# Neural-network predictions for real and hypothetical materials (not calculations)

Calculations on Os4ZnGa6Ge (P2) with ML-DD-r2SCANH with spin-orbit coupling yield an Eg^dir − Eg (DD-r2SCANH) of 0.175 eV.
Calculations on Pb3CdS4 (P21) with ML-DD-r2SCANH with spin-orbit coupling yield an Eg^dir − Eg (DD-r2SCANH) of 0.072 eV.
Calculations on Rb₃BP₂ (Immm, #71) with ML-DD-r2SCANH with spin-orbit coupling yield an Eg^dir − Eg (DD-r2SCANH) of 0.286 eV.
Calculations on Mg3SiO5 (I4/mcm) with ML-DD-r2SCANH yield an Eg^dir − Eg (DD-r2SCANH) of 0.002 eV.